Estimates from a network trained on simulations for possibly hypothetical materials.

| Compound | Symmetry | Method | Poisson's ratio ν |
|---|---|---|---|
| AsNiIrSn | #119 | ML-DFT-r2SCAN | 0.370 |
| InAgHf2 | #225 | ML-DFT-r2SCAN | 0.369 |
| ZrScCo | Fmmm | ML-DFT-r2SCAN | 0.368 |
| MgCa4Si3P6 | #229 | ML-DFT-r2SCAN | 0.229 |